Surrogate-model predictions

When TiB(210) [Pnma]/TaC(100) [Fm-3m] is calculated with ML-estimated r²SCAN+rVV10, the work of separation is 3.79 J/m2.

We ran ML-estimated r²SCAN+rVV10 on Fm-3m CaSe(100) on Ia-3 AgSbF6(100) and found that its work of separation is 0.85 J/m2.

When TiSb<sub>2</sub>(101) [I4/mcm]/LaNbO<sub>4</sub>(010) [C2/c] is calculated with ML-estimated r²SCAN+rVV10 (remark: this method failed a lab check: work of separation), the work of separation is 0.74 J/m2.

We ran ML-estimated r²SCAN+rVV10 on Al<sub>3</sub>Sc(111)/rutile-structured MgF<sub>2</sub>(101) (remark: this method failed a lab check: a work of adhesion's change between two substrates) and found that its work of separation is 0.78 J/m2.